Machine-learning estimates

We ran ML-r2SCAN+rVV10 on the (001) facet of Cs2LiCrTe4 in Fddd, #70 and found that its work function is 4.00 eV.

When the (001) facet of GaIr2Zn in Cmcm, #63 is calculated with ML-DFT (r2SCAN), the work function is 4.90 eV.